Neural-network predictions for possibly hypothetical materials:

Calculations on BaAu2SiSe3S in P1 with ML-r²SCAN+rVV10 yield a predicted Eg of 1.03 eV. With ML-r²SCAN+rVV10, we obtain for a (10-2) slab of NaCdAlP2 in P2/m a specific surface energy of 0.64 J m⁻².